Estimates, from a fitted model

indium monoxide (InO); ML-estimated shear modulus G; 28.0 GPa
In addition, the ML-estimated shear modulus μ of SnAlHf6C4 is 125 GPa.